Machine-learning estimates, not calculations

## monoclinic HfO2, Al on Hf's site next to P on O's site
ML-predicted HSE06 results
remark: shallow levels aren't counted
position of the +4/+2 level above the VBM: 2.28 eV